Predictions of a model fitted to DFT for known or invented materials (not calculations).

CsAg2VS4 in P-1 by ML-DFT (r2SCAN) → r2SCAN gap without the coupling 1.04 eV